glassy Se<sub>81</sub>S<sub>19</sub>; ML-r2SCAN+D3 (remark: a learned potential made the glass); formation energy 0.08 eV/atom
BaGa<sub>4</sub>P<sub>4</sub>Se (R3m), selenium-on-phosphorus antisite (Se<sub>P</sub>), in the growth that favours it most; ML-r2SCAN with HSE06 band edges (remark: further charges may be stable); formation energy with Fermi level in mid gap 0.42 eV
P63/mmc Ti2InN(0001) on P-3m1 CaMg2Bi2(0001); ML-r2SCAN+rVV10 with HSE06 band edges (remark: this method failed a lab check); electron barrier 0.15 eV
BaMg<sub>8</sub>Cd<sub>3</sub>S<sub>12</sub> (P1); ML-DFT (r2SCAN); electronic permittivity by r2SCAN 4.21